FeMnO₈V₂(110) [P1, no. 1], from the bulk band edges by ML-HSE06 -> ionization potential (IP) 7.87 eV
GeS₆SrTe [P-6c2, no. 188], germanium–tellurium anti-site defect pair, charge: 0 by ML-r2SCAN -> defect formation energy E_form of a closely spaced antisite pair 0.86 eV
amorphous 63.9SiO₂·22.4La₂O₃·13.6Y₂O₃ by ML-r2SCAN (remark: a learned potential made the glass) -> estimated bandgap with tail states 4.55 eV
PdSnTi₆(001) [I4/mmm, no. 139] by ML-r2SCAN -> workfunction 4.03 eV
ML PbI₂ on a Hf(0001) electrode by ML-r2SCAN+rVV10 -> unrelaxed work of adhesion 2.65 J m⁻²
Ba2Ge [Pnma], interstitial Ge, in the growth that favours it most by ML-r2SCAN with HSE06 band edges (remark: further charges may be stable) -> midgap formation energy 1.28 eV
Ag₄Ge₂S₇Zn [Cc, no. 9], Hᵢ center by an ML model of the study of a defect (r2SCAN, against HSE06's band edges) (remark: further charges may be stable) -> defect formation energy at mid-gap under the most favorable growth conditions 1.08 eV
amorphous As15Ge2Se83 by ML-r2SCAN+rVV10 (remark: a learned potential made the glass) -> material density 4.27 g/cc
Sc12Ni6Ga [Im-3], (100) surface by ML-RPBE -> Ead of H using RPBE -0.91 eV
O₁₀P₂Ti₂Zn [P2₁/c, no. 14], Ti_{Zn} center by ML-r2SCAN with HSE06 band edges (remark: further charges may be stable) -> (+/0) defect level above the top of the valence band 4.40 eV
MgGeF6 [R-3] by ML-r2SCAN -> high-frequency dielectric constant ε∞ 2.00
amorphous Hf75Sr22Nb3 oxide by ML-r2SCAN with HSE06's shift (remark: a learned potential made the glass; this method failed a lab check) -> estimated E_Tauc 5.07 eV
HfNbRu2 [Fm-3m] by ML-r2SCAN -> K0 228 GPa
Rh(111) on Ga2O3(0001) (corundum structure) by ML-r2SCAN+rVV10 with HSE06 band edges -> n-type SBH 2.14 eV
YBiAlRhO6 [P-1] by ML-r2SCAN -> estimated Eg 1.84 eV
Cs2MgH4 [Pnma], (111) surface by an ML model of the study of adsorption in HSE06 (starting from r2SCAN's structures) -> CO adsorption energy (HSE06) -0.25 eV
CaIn₂P₄Si(101) [I-42m, no. 121], from the bulk band edges by ML-HSE06 -> ionization potential (IP) 4.76 eV
ONiSn2 [P4/nmm] by ML-r2SCAN -> G 30.4 GPa
Pd, single arsenic impurity atom by ML-r2SCAN -> enthalpy of dissolution of the solute from its elemental form -0.95 eV
B₃NaO₇Se [P2₁/c, no. 14] by ML-r2SCAN, quasi-harmonic to first order -> αV/3 at room temperature (r2SCAN) 14.8 ppm/K
Ba₅Bi₄CoO₁₆ [C2/m, no. 12] by ML-r2SCAN -> direction-averaged coefficient of linear thermal expansion (CLTE) at room temperature 11.8 ppm/K
amorphous Y44Si37Hf19 oxide by ML-r2SCAN+rVV10 (remark: a learned potential made the glass) -> tensile modulus 104 GPa
NSc₂Ta [Cmcm, no. 63] by ML-r2SCAN, quasi-harmonic to first order -> αV/3 at room temperature (r2SCAN) 7.3 ppm/K
KCuSc2S4 [Cmcm] by ML-r2SCAN -> effective mass (holes) 0.80 m0